At the ML model of a dielectric-dependent hybrid + spin-orbit coupling level, KTa0.5Nb0.5O3/PbTiO3 on K0.5Ag0.5SbO3(001) (remark: this method failed a lab check) shows a conduction band offset ΔE_c (positive if lower in KTa0.5Nb0.5O3) of 0.25 eV. At the ML-r²SCAN level, a (20-1) slab of SrCu4P2 in P2_1/c, No. 14 shows a vacuum work function of 3.76 eV. At the ML-r²SCAN level, a neutral molybdenum vacancy defect in MoPd3 in I4/mmm, No. 139 (molybdenum chemical potential at its upper limit) shows an E_f of 1.27 eV. At the ML-RPBE level, a (0001) slab of KCoO2 in R-3m, No. 166 shows a RPBE adsorption energy of CO of -0.70 eV. At the ML-r2SCAN+rVV10 level, ML WS2 supported on NbS2 shows an ideal work of separation (unrelaxed) of 0.32 J/m^2. At the ML-RPBE level, a (10-10) slab of TaIn2Ga2Sb3Pt4 in P6_3/mmc, No. 194 shows a hydrogen adsorption energy calculated with the RPBE functional of -0.27 eV. At the ML-HSE level, a (001) slab of TaOSe in P2_1/c, No. 14 (from the bulk band edges) shows an ionization potential of 5.90 eV. At the ML-HSE level, CuH18C32N16 in P-1, No. 2 shows an estimated band-gap energy of 3.42 eV. At the ML-r²SCAN level, a (01-12) slab of Nb5Re2Ca2 in P321, No. 150 shows a vacuum work function of 3.18 eV. At the ML-r²SCAN level, TaSi4P2W2 in P321, No. 150 shows a ΔH_f of -0.34 eV atom⁻¹. According to ML-r2SCAN+rVV10, the SnO2(101)/In(101) interface (remark: this method failed a lab check) has an interfacial cleavage energy of 1.40 J/m^2. According to ML-r²SCAN, Ti4AlC2Sb in P-6m2, No. 187 has an estimated band-gap energy of 0.00 eV. At the ML-r2SCAN+rVV10 level, a-In2O3-HfO2-SnO2-Al2O3 (33.1 mol% SnO2, 21.2 mol% In2O3 and 11.3 mol% Al2O3, balance HfO2) (remark: a learned potential made the glass) shows a modulus of elasticity of 129 GPa. At the ML-r²SCAN level, InBiSbAuO7 in P-1, No. 2 (evaluated at temperature T = 300 K) shows a lattice thermal conductivity κ_l in the absence of isotopic disorder of 3.7 W/(m K). According to ML-r2SCANh, Mn4CuAsS3 in P2_1, No. 4 has a ΔH_f of -0.79 eV atom⁻¹. According to ML-r2SCAN+rVV10 with HSE06 band edges, the α-CdP2(100)/cubic SrF2(110) interface has a valence band offset ΔE_v (positive if lower in SrF2) of 5.02 eV. At the ML-r2SCAN with HSE06 band edges level, InP(110) covered by ZrGa2 (remark: this method failed a lab check) shows an n-type SBH of 0.24 eV. According to ML-r²SCAN, a (001) slab of Y11Ti7B14MoN12 in Cmce, No. 64 has a surface formation energy of 2.03 J/m^2. At the ML-r2SCAN+rVV10 with HSE06 band edges level, the tetragonal Ga2AsP(001) [zincblende (100)]/zinc-blende AlSb(110) interface shows a valence band offset ΔE_v (positive if lower in AlSb) of -0.08 eV. According to ML-r²SCAN, a dilute Mg solute in Sn in I41/amd has a solution enthalpy referenced to the pure solute element of 0.01 eV. At the ML-r²SCAN level, Y2TiC3 in P-3m1, No. 164 shows an intrinsic resistivity at 300 K of 40.7 μΩ-cm. According to ML-HSE06 + spin-orbit coupling, ZnS0.9375Te0.0625/AlAs0.5Sb0.5 on GaAs(001) (remark: this method failed a lab check) has a valence band offset ΔE_v (positive if lower in AlAs0.5Sb0.5) of -1.38 eV. At the ML-r²SCAN level, a BiTa gate on a-SiO2 (remark: a learned potential made the glass) shows a work of separation W_sep without relaxation of 0.07 J/m^2. At the ML-r2SCAN+rVV10 level, cubic MgAu(111) on a hexagonal NbAu2(10-10) substrate (remark: this method failed a lab check) shows a work of separation (WoS) of 3.21 J/m^2.